These calculated values have been blurred a little, so none is exact

{"compound": "monoclinic hafnium(IV) oxide", "space_group": "P21/c", "system": "Sn–N defect pair (Sn(Hf)–N(O))", "method": "approximate HSE06", "remark": "some electrons of N_O–Sn_Hf(-3) may be the host's own", "binding energy (positive if they attract) (N_O(-1) + Sn_Hf(-2) → N_O–Sn_Hf(-3)) [eV]": -0.82}
{"compound": "HfZrO4", "space_group": "Pc", "system": "Ga on Hf's site next to La on Hf's site, an ordered alloy", "method": "approximate HSE06", "remark": "the host may rearrange around Ga_Hf–La_Hf(+1); a lower state of Ga_Hf–La_Hf(+1) may be missing; the host may rearrange around Ga_Hf(+1); the host may rearrange around La_Hf(+2)", "binding energy (positive if they attract) (Fermi level at the host's own trapped hole's level) [eV]": 1.62}